Values estimated by a neural network for possibly hypothetical materials

Crystal	Space group	Functional	Remark	Result
amorphous Fe56Ti35Sr9 oxide	-	ML-r2SCAN	a learned potential made the glass	zero-frequency dielectric constant 20
ZrMo₂/Si (001) interface, with interfacial Se	-	ML-r2SCAN with HSE06 band edges	this method failed a lab check	Φ_Bn 0.3 eV
KLi₃CuSiH₇	P4̄2m, no. 111	ML-r2SCAN	-	hole effective mass 1.0 m0
Hf₃Cu₆Ga₅	Immm, no. 71	ML-r2SCAN	-	predicted band-gap energy 0.0 eV